Estimates, from a fitted model

# ML-estimated volume per atom [Å³]
LaFe0.34Ba0.66NiO4 | 13.0
CeSiNi2 | 16.8
Zn5P2 | 18.1
LaTaRuO6 | 13.1
K3Sb2Br3O9F6 | 17.3
Mn2CuS4O4 | 16.2
Nb4CrC4 | 11.5
CsGaBr4 | 37
ZrTlAuSe3 | 25
LiFe2P4O10F4 | 12.6
In6MoO12 | 12.2
Ho2Ti3Sn4 | 22
KI3O8 | 16.5
Yb4Au2O9 (Pbcn, no. 60) | 13.0
PrAg2O2 | 16.3
Ca3CuGeO6 | 12.8